Machine-learning estimates for possibly hypothetical materials.

Compound; Space group; Theory; Reflectivity at the dip [%]
hexagonal NbVSi; P-62m, No. 189; ML-r²SCAN; 49.3